Calculated results with some random noise added

Formula  Symmetry  Case  Method  Remark  Result
monoclinic gallium(III) oxide  -  Zn-vacancy pair (Zn_Ga–V_Ga)  approximate hybrid DFT (HSE06)  Zn_Ga–v_Ga(-3) may not be converged; Zn_Ga–v_Ga can rearrange into a lower defect  transition level (0/-3) above E_v 1.91 eV
4H-silicon carbide  -  Al-vacancy pair (Al_Si–V_Si)  approximate hybrid DFT (HSE06)  Al_Si–v_Si(-1) can rearrange into a lower defect; Al_Si–v_Si can rearrange into a lower defect; v_Si can rearrange into a lower defect  pairing energy for (Al_Si–V_Si)[-1] from Al_Si[-1] + V_Si[0] (energy released on pairing) -0.28 eV
α-quartz silicon dioxide  P3221, trigonal  B-Ga pair (B_Si–Ga_Si)  approximate hybrid DFT (HSE06)  the host may rearrange around B_Si–Ga_Si(0)  pairing energy for (B_Si–Ga_Si)[0] from B_Si[0] + Ga_Si[0] (energy released on pairing) 1.58 eV